Approximate values: calculated results with some random noise added.

Approximate PBE0 | a La–La defect pair (La(Al)–La(Al)) in sapphire (Al2O3) | ε(+/2+) − E_v | about 0.9 eV
The approximate PBE0 data give the ε(0/+) − E_v for an Y–Mg defect pair (Y(Hf)–Mg(Hf)) in m-HfO2 (remark: the host may rearrange around Mg_Hf–Y_Hf(+1)) as 1.03 eV.
With exchange and correlation described by approximate PBE0, the ε(5+/7+) − E_v for a H–S defect pair (H(i)–S(O)) in monoclinic HfO2 (remark: S_O–H_i(+7) is lower with its parts further apart; S_O–H_i(+7) may not be converged; S_O–H_i(+5) may not be converged; a level of S_O–H_i may be missing) is 0.99 eV.
Going by approximate r2SCAN meta-GGA, the ε(-/0) − E_v for an Al–Al defect pair (Al(Si)–Al(Si)) in 4H-CSi should be about -0.11 eV.
Going by approximate r2SCAN meta-GGA, the ε(2+/3+) − E_v for a Sr–N defect pair (Sr(La)–N(O)) in rhombohedral AlLaO3 should be -0.01 eV.
In the approximate HSE06 hybrid DFT description of F on O's site next to a vacancy of Si in Si2N2O (Cmc21) (remark: F_O–v_Si(-3) may not be converged), the ε(3-/2-) − E_v is about 3.63 eV.
Approximate PBE0 predicts the ε(4+/6+) − E_v for an Y–N defect pair (Y(Zr)–N(O)) in monoclinic O2Zr (remark: N_O–Y_Zr(+6) has rearranged away from the named sites; the host may rearrange around N_O–Y_Zr(+6); N_O–Y_Zr(+6) may not be converged) to be 0.10 eV.
In the case of a vacancy–Ge defect pair (v(Zr)–Ge(Zr)) in monoclinic O2Zr (P2_1/c, monoclinic) (remark: the host may rearrange around Ge_Zr–v_Zr(0); the host may rearrange around Ge_Zr–v_Zr(-2)), the ε(2-/0) − E_v from approximate PBE0 is about 2.6 eV.
Approximate HSE06 hybrid DFT | the Li interstitial in α-quartz O2Si (P3_221, trigonal) (remark: the host may rearrange around Li_i(-1)) | ε(-/+) − E_v | 6.75 eV
Using approximate PBE0, we find that the ε(3-/-) − E_v for a F–C defect pair (F(i)–C(O)) in monoclinic HfO2 (remark: the host may rearrange around C_O–F_i(-1); C_O–F_i can rearrange into a lower defect) is about 4.34 eV.
Note that the approximate HSE06 hybrid DFT ε(2-/-) − E_v for a vacancy–Te defect pair (v(Ga)–Te(P)) in GaP is about 0.43 eV.
Approximate r2SCAN meta-GGA ε(2-/0) − E_v for B on Si's site next to P on Si's site in α-quartz SiO2 (P3221) (remark: the host may rearrange around B_Si–P_Si(-2)): 5.85 eV.
For As on Ge's site next to a vacancy of Ge in rutile GeO2 (P42/mnm) (remark: the host may rearrange around As_Ge–v_Ge(0); As_Ge–v_Ge can rearrange into a lower defect), the ε(2-/0) − E_v expected from approximate HSE06 hybrid DFT is about 1.23 eV.
For a system consisting of F on O's site next to N on O's site in MgO (Fm-3m), the approximate r2SCAN meta-GGA ε(0/+) − E_v is about 1.33 eV.
If you need the ε(-/+) − E_v for a H–Zr defect pair (H(i)–Zr(Si)) in low quartz (O2Si), approximate PBE0 gives 5.3 eV.
